Surrogate-model predictions

ML-predicted r2SCAN+rVV10 predicts that the tetragonal Zr2Ni(211)/cubic V3Ge(110) interface has a work per unit area to separate the interface into two free surfaces of 4.21 J/m².
ML-predicted r2SCAN+rVV10 gives Fm-3m NbC(100) on I4/mmm SnF4(001) (remark: this method failed a lab check: work of separation) a work per unit area to separate the interface into two free surfaces of 0.79 J/m².
ML-predicted r2SCAN+rVV10 gives the bct In(001)/trigonal CaMg2As2(10-11) interface (remark: this method failed a lab check: work of separation) a work per unit area to separate the interface into two free surfaces of 0.66 J/m².
ML-predicted r2SCAN+rVV10 gives the cubic Ca(110)/cubic AuZn(100) interface a work per unit area to separate the interface into two free surfaces of 2.52 J/m².